Machine-learning estimates, not calculations

{"compound": "rock-salt MgO", "system": "nearest-neighbour pair of an empty Mg lattice site and the K interstitial", "method": "ML-predicted HSE06", "charge-conserving binding energy for v_Mg(-2) + K_i(+1) → v_Mg–K_i(-1) [eV]": 2.09}
{"compound": "ZnSe", "system": "0 state of mobile interstitial Be, zinc-blende", "method": "ML-estimated r2SCAN", "long-range migration barrier [eV]": 0.83}
{"compound": "bixbyite In2O3", "system": "yttrium atom occupying an indium site beside substitutional hafnium on the indium sublattice", "method": "ML-HSE06", "binding energy (positive if they attract) (Hf_In(+1) + Y_In(0) → Hf_In–Y_In(+1)) [eV]": 0.07}
{"compound": "wurtzite AlN", "space_group": "P63mc", "system": "As_N-C_Al pair", "method": "estimated HSE06", "binding energy (positive if they attract) (As_N(0) + C_Al(-1) → As_N–C_Al(-1)) [eV]": 2.37}
{"compound": "zinc-blende GaSb", "system": "interstitial C immediately neighbouring substitutional Si on the Sb site", "method": "surrogate HSE06", "binding energy in the neutral charge state [eV]": 0.71}
{"compound": "c-elemental silicon", "system": "pair made of gallium at a substitutional site and interstitial vanadium", "method": "estimated HSE", "remark": "shallow levels aren't counted", "(+/0) charge transition level above the VBM [eV]": 0.88}
{"compound": "monoclinic HfO2", "system": "W-on-Hf substitution and a single Cu interstitial side by side", "method": "ML-HSE06", "binding energy (positive if they attract) (W_Hf(0) + Cu_i(-1) → W_Hf–Cu_i(-1)) [eV]": 0.8}
{"compound": "HfZrO4", "system": "diffusing Cr interstitials with charge +3, ordered ferroelectric", "method": "ML-HSE06", "migration barrier [eV]": 2.73}
{"compound": "TiO2", "space_group": "P42/mnm", "system": "vacancy-assisted Y on Ti sites (with V_Ti) with charge -5, rutile", "method": "surrogate HSE06", "rate-limiting migration barrier [eV]": 1.97}
{"compound": "C-type Y2O3", "system": "C on O's site next to Mg on Y's site", "method": "ML-predicted HSE06", "remark": "shallow levels aren't counted", "+5/+3 thermodynamic level (from VBM) [eV]": 2.39}
{"compound": "beta-Ga2O3", "space_group": "C2/m", "system": "F_O-Na_Ga pair", "method": "ML-HSE06", "association energy for F_O(+1) + Na_Ga(-2) → F_O–Na_Ga(-1) [eV]": 1.59}
{"compound": "cubic BN", "system": "Be on B's site next to In on B's site", "method": "estimated HSE06", "binding energy (positive if they attract) (between neutral defects) [eV]": 1.14}